Estimated by a model fitted to DFT

{"formula": "NbIr3(111) grown on TiO2(101) [P4_2/mnm]", "xc": "estimated r2SCAN+rVV10", "remark": "this method failed a lab check: work of separation", "W_sep [J/m2]": 2.32}
{"formula": "Ba2TiO4(10-1) grown on GdScO3(100)", "xc": "estimated r2SCAN+rVV10", "W_sep [J/m2]": 1.66}
{"formula": "Fm-3m Pt(110) on Pnma La2TiO5(001)", "xc": "estimated r2SCAN+rVV10", "remark": "this method failed a lab check: work of separation", "W_sep [J/m2]": 2.03}
{"formula": "LaMg2(110) grown on Y2C(0001)", "xc": "estimated r2SCAN+rVV10", "W_sep [J/m2]": 1.65}